ML-r2SCAN+rVV10 gives glassy Se₀.₄₆Ge₀.₂₉Te₀.₂₅ (remark: a learned potential made the glass) a modulus of elasticity of 17.8 GPa.